Machine-learning estimates for real and hypothetical materials (not calculations).

trigonal Sn2CaGe2 in P-3m1 by ML-r²SCAN -> T_D 229 K
Ca9Si15Pd7Pt8Rh7 in Cm by ML-r²SCAN -> T_D 352 K
orthorhombic Cu5NiMg6 in Cmmm by ML-r²SCAN -> T_D 388 K
trigonal Cu4CaSr3O8 in P-3m1 by ML-r²SCAN -> T_D 435 K
AgCuZnNdSe4 in I-4 by ML-r2SCAN+rVV10 -> T_D 199 K
triclinic Ag3Cu4Cd8Sb15 in P1 by ML-r²SCAN -> T_D 185 K
AlAsS4 in P222 by ML-r2SCAN+rVV10 -> T_D 215 K
cubic GaCoFeTi in F-43m by ML-r²SCAN -> T_D 573 K
orthorhombic SnFeMgLa in Pmmm by ML-r²SCAN -> T_D 279 K
rhombohedral Ca6Cs9C2N5Cl10 in R-3 by ML-r2SCAN+rVV10 -> T_D 203 K
Y4CoGa in R3m by ML-r²SCAN -> T_D 250 K
cubic Sc6Dy7Zr4 in Im-3m by ML-r²SCAN -> T_D 229 K